Surrogate-model predictions for known or invented materials:

ML-r2SCAN+rVV10 shifted to the HSE06 gap gives tetragonal NaCa3MnMo3O16 (space group P-4) a Δn(589 nm) of 0.06.
ML-r2SCAN+rVV10 shifted to the HSE06 gap predicts that rhombohedral Ba2AsCl (space group R-3m) has a Δn(589 nm) of 0.11.
ML-r2SCAN+rVV10 shifted to the HSE06 gap gives monoclinic YbBiBr6 (space group Cm) a Δn(589 nm) of 0.20.
ML-r2SCAN shifted to the HSE06 gap gives monoclinic ZnN7 (space group P21/c) a Δn(589 nm) of 0.5.
ML-r2SCAN shifted to the HSE06 gap+SOC predicts that orthorhombic Sc2ZnTiO6 (space group Amm2) has a Δn(589 nm) of 0.07.
ML-r2SCAN+rVV10 shifted to the HSE06 gap gives hexagonal LaHCl2 (space group P63/mmc) a Δn(589 nm) of 0.10.
ML-r2SCAN+U shifted to the HSE06 gap predicts that monoclinic CrSb(IO4)2 (space group P21/m) has a Δn(589 nm) of 0.22.
ML-r2SCAN shifted to the HSE06 gap predicts that orthorhombic KAlTiO4 (space group Pna21) has a Δn(589 nm) of 0.015.
ML-r2SCAN+rVV10 shifted to the HSE06 gap predicts that C25H32Y2O7 (space group P1) has a Δn(589 nm) of 0.11.
ML-r2SCAN shifted to the HSE06 gap gives monoclinic SrPd2O4 (space group P21/m) a Δn(589 nm) of 0.6.
ML-r2SCAN shifted to the HSE06 gap predicts that monoclinic ordered KYMg0.5Zn1.5S4 (space group C2/m) has a Δn(589 nm) of 0.09.
ML-r2SCAN+rVV10 shifted to the HSE06 gap gives La2ZrTe5 (space group Pnma) a Δn(589 nm) of 0.4.
ML-r2SCAN+U shifted to the HSE06 gap predicts that monoclinic CrSb(PO4)2 (space group P21/m) has a Δn(589 nm) of 0.10.
ML-r2SCAN shifted to the HSE06 gap gives orthorhombic Rb3ScMo3O12 (space group Pca21) a Δn(589 nm) of 0.017.
ML-r2SCAN+rVV10 shifted to the HSE06 gap gives monoclinic C16H18O4 (space group P21/c) a Δn(589 nm) of 0.3.
ML-r2SCAN+U+rVV10 shifted to the HSE06 gap predicts that monoclinic MnCa2(BO3)2 (space group C2/m) has a Δn(589 nm) of 0.07.
ML-r2SCAN+rVV10 shifted to the HSE06 gap gives C31H16MnF13N2 (space group P1) a Δn(589 nm) of 0.3.
ML-r2SCAN+rVV10 shifted to the HSE06 gap predicts that monoclinic Ca2SnTeS2 (space group C2/m) has a Δn(589 nm) of 0.5.
ML-r2SCAN shifted to the HSE06 gap gives triclinic Ca3Hg2PSe10 (space group P-1) a Δn(589 nm) of 0.5.
ML-r2SCAN shifted to the HSE06 gap gives orthorhombic LiCu2F5 (space group Cmcm) a Δn(589 nm) of 0.12.
ML-r2SCAN+rVV10 shifted to the HSE06 gap gives monoclinic Mg4MnTe5 (space group Cm) a Δn(589 nm) of 0.010.
ML-r2SCAN shifted to the HSE06 gap gives orthorhombic scandium dioxide (space group Pbca) a Δn(589 nm) of 0.13.
ML-r2SCAN shifted to the HSE06 gap gives Fr2BeH4 (space group Pnma) a Δn(589 nm) of 0.006.
ML-r2SCAN+rVV10 shifted to the HSE06 gap gives tetragonal KZrGaFe2Br10 (space group I4/mmm) a Δn(589 nm) of 0.04.
an ML model of an independent-particle absorption spectrum (r2SCAN+D4, shifted to HSE06's gap) gives GeSe (space group Cmcm) a Δn(589 nm) of 1.5.
ML-r2SCAN+rVV10 shifted to the HSE06 gap gives Cd2TeS (space group P3m1) a Δn(589 nm) of 0.08.
ML-r2SCAN+rVV10 shifted to the HSE06 gap gives NaGdBr4 (space group P2/c) a Δn(589 nm) of 0.03.
ML-r2SCAN+rVV10 shifted to the HSE06 gap gives monoclinic Rb3CeY2S6 (space group C2/m) a Δn(589 nm) of 0.08.
ML-r2SCAN shifted to the HSE06 gap predicts that monoclinic Na3Ca2NpS6 (space group C2/m) has a Δn(589 nm) of 0.21.
ML-r2SCAN+rVV10 shifted to the HSE06 gap predicts that tetragonal Ba2SF2 (space group I4/mmm) has a Δn(589 nm) of 0.07.
ML-r2SCAN shifted to the HSE06 gap predicts that hexagonal Rb3ScGe2O7 (space group P63/mmc) has a Δn(589 nm) of 0.010.
ML-r2SCAN shifted to the HSE06 gap+SOC predicts that triclinic Y2ScN9O27 (space group P-1) has a Δn(589 nm) of 0.11.